Machine-learning estimates, not calculations

At the ML-predicted r²SCAN+rVV10 level, the Os (0001)/MoC (10−11) interface (remark: this method has passed no lab check, and failed one on pairs that react) shows an ideal work of separation (W_sep) of 4.8 J/m².

At the ML-predicted r²SCAN+rVV10 level, C2/m MgV2O6(001) on P-3m1 BaMg2Sb2(0001) shows a separation work of 0.5 J/m².

At the ML-predicted r²SCAN+rVV10 level, cubic SrHg (111) on a cubic YPt3 (100) substrate shows a separation work of 2.8 J/m².

According to ML-predicted r²SCAN+rVV10, 3C-Ag (100) on a hexagonal CrSb (10-10) substrate has a separation work of 1.4 J/m².

According to ML-predicted r²SCAN+rVV10, tetragonal HfH2 (112) on a cubic PrN (100) substrate (remark: this method failed a lab check: work of separation) has a separation work of 1.6 J/m².

At the ML-predicted r²SCAN+rVV10 level, MgCu2-type HfMo2 (111) on a rhombohedral La4Ti3O12 (01-12) substrate (remark: this method failed a lab check: work of separation) shows a separation work of 2.6 J/m².

According to ML-predicted r²SCAN+rVV10, tetragonal Pt2Si (100) on a tetragonal SnO2 (100) substrate (remark: this method failed a lab check: work of separation) has a separation work of 1.4 J/m².

At the ML-predicted r²SCAN+rVV10 level, cubic YPt3 (111) on an orthorhombic SnS (100) substrate (remark: this method failed a lab check: work of separation) shows a separation work of 1.7 J/m².

According to ML-predicted r²SCAN+rVV10, Cu3Au-type HfIr3 (110) on a cubic BAs (110) substrate (remark: this method failed a lab check: work of separation) has a separation work of 4.1 J/m².

At the ML-predicted r²SCAN+rVV10 level, NaCl-type GdSb (100) on a trigonal SnS2 (0001) substrate (remark: this method failed a lab check: work of separation) shows a separation work of 1.2 J/m².

At the ML-predicted r²SCAN+rVV10 level, CrSi2-type NbGe2 (10-11) on a tetragonal HgCdTe2 (100) [zincblende (110)] substrate (remark: this method failed a lab check: work of separation) shows a separation work of 1 J/m².

At the ML-predicted r²SCAN+rVV10 level, orthorhombic PtGe2 (110) on a trigonal ZrTe2 (0001) substrate shows a separation work of 0.4 J/m².